These calculated values have been blurred a little, so none is exact

diamond cubic Si (Fd-3m), In on Si's site next to interstitial Co by approximate HSE => pairing energy for neutral defects (energy cost of separating the pair) 1.41 eV
molybdenite (molybdenum disulfide) (P6<sub>3</sub>/mmc), nearest-neighbor F<sub>S</sub>–N<sub>S</sub> pair by approximate HSE => pairing energy for F<sub>S</sub><sup>+1</sup> + N<sub>S</sub><sup>-1</sup> → (F<sub>S</sub>-N<sub>S</sub>)<sup>0</sup> (energy cost of separating the pair) 0.91 eV